# ML estimates for real and hypothetical materials

At the ML-r2SCAN with HSE06's shift level, amorphous In33Te67 (remark: a learned potential made the glass; this method failed a lab check) shows an estimated Tauc optical gap of 0.87 eV.
According to ML-HSE06, LaMo2N6 (lanthanum molybdenum nitride) in P2_1/c, #14 (remark: without LO-TO splitting) has a highest Γ-point phonon frequency of 1274 cm^-1.
According to ML-r2SCAN+rVV10, Cc BiScO3(010) on Pnma CaTiO3(010) (remark: this method failed a lab check) has a separation work of 1.96 J/m2.
At the ML-r2SCAN level, the (1 0 0) facet of Sc-Rh-Ti compound ScRhTi3 in I222, #23 shows a surface energy per unit area of 1.90 J/m2.
At the ML-r2SCAN with hybrid band edges level, a GaN channel with an amorphous La0.5Tb0.5O0.91N0.39 dielectric (remark: a learned potential made the glass; this method failed a lab check; 4f levels left out) shows a ΔEc (insulator minus the semiconductor) of 0.69 eV.
At the ML-r2SCAN with HSE06's shift level, amorphous B47Fe34Ti19 oxide (remark: a learned potential made the glass; this method failed a lab check) shows an estimated Tauc optical gap of 4.17 eV.
At the ML-r2SCAN level, KY3ThCoNi2C9 in Pmn21 shows a K0 of 105 GPa.
At the ML-r2SCAN+rVV10 level, Nb2O5-doped HfO2 glass (22 mol% Nb2O5) (remark: a learned potential made the glass) shows a density ρ of 7.48 g/cc.
According to ML-r2SCAN+rVV10 with HSE06 band edges, Zr5Si3(10-10) on a RbF(100) substrate (remark: this method failed a lab check) has an n-type SBH of 0.37 eV.
According to ML-HSE06 + SOC, the InxGa1−xN (x = 0.0625)/In0.0625Al0.0625Ga0.875N interface grown on Mg0.25Zn0.75O(0001) (remark: this method failed a lab check) has a VBM of the first layer relative to the second layer of 0.02 eV.
According to ML-r2SCAN+rVV10, I41/amd BaCu2O2(001) on P-3m1 La2O3(0001) (remark: this method failed a lab check) has a separation work of 1.08 J/m2.
According to ML-r2SCAN+rVV10 with HSE06 band edges, F-43m GaSb(110) on P63/m Si3N4(10-10) has a VBM of the film relative to the substrate of 1.94 eV.
According to ML-r2SCAN+rVV10 with HSE06 band edges, monolayer GeS on Mg(10-10) (remark: this method failed a lab check) has an n-type SBH of 0.61 eV.
According to ML-r2SCAN+rVV10, P63/mmc BaNiO3(10-10) on P213 ZrOS(110) (remark: this method failed a lab check) has a separation work of 1.01 J/m2.
According to ML-r2SCAN with HSE06 band edges, the IrTe2–GaN(10-10) interface (remark: this method failed a lab check) has an n-type SBH of 1.50 eV.
At the ML-r2SCAN level, a neutral missing oxygen atom (VO) in RbUTaO6 (rubidium uranium tantalum oxide) in Imma, #74 (O-rich limit) shows a defect formation energy of 3.94 eV.
At the ML-r2SCAN level, Sc52Al48 glass (remark: a learned potential made the glass) shows a density ρ of 3.09 g/cc.
At the ML-r2SCAN level, La2ZnTiO6 in P21/c shows an ion-clamped dielectric constant of 5.18.
According to ML-r2SCAN+rVV10, Ta2O5-TiO2-SiO2 glass (30.4 mol% TiO2 and 24.6 mol% SiO2, balance Ta2O5) (remark: a learned potential made the glass) has a Young's modulus of 89 GPa.
At the ML-r2SCAN+rVV10 with HSE06 band edges level, single-layer HfSe2/Zn(10-10) (remark: this method failed a lab check) shows an n-type SBH of 0.24 eV.
According to an ML model of the study of a defect (r2SCAN, against HSE06's band edges, with one trapped carrier's self-interaction removed), lanthanum incorporated on the scandium sublattice (LaSc) in Sc3RhO6 (scandium rhodium oxide) in R-3, #148 (remark: further charges may be stable) has a formation energy of the defect with the Fermi level at mid-gap, under growth conditions that favour it of 1.42 eV.
According to ML-r2SCAN, Ir3Ni on amorphous HfO2 with 7 O/nm² between them (remark: a learned potential made the glass) has an unrelaxed work of separation of 1.97 J/m2.
At the ML-r2SCAN level, Y2SiO5 in Pnma shows a mean linear CTE at room temperature of 5.9 ppm/K.
According to ML-r2SCAN+rVV10, amorphous Ta79Al21 oxide (remark: a learned potential made the glass) has an energy of formation from the elements of -3.05 eV per atom.